Neural-network predictions for materials that may not exist (not first-principles results).

At the ML-r²SCAN+rVV10 level, HgSr3Br8 [R-3m] shows an average electron effective mass of 0.48 m_e.

At the ML-r2SCAN level, Cs3SrAg2S7C7N7 [I-42m] shows an average electron effective mass of 1.68 m_e.

According to ML-r2SCAN, NbCu3BaO5 [P-1] has an average electron effective mass of 1.27 m_e.

According to ML-r²SCAN+rVV10, C5H9ClN6O2 [P21] has an average electron effective mass of 8.0 m_e.